## K3Mg4CrO8 [C2/m], (1 0 0) surface
an ML model of the study of adsorption in HSE06+D4 (starting from r2SCAN+rVV10's structures) results
sulfur adsorption energy E_ads at the HSE06-D4 level: -0.68 eV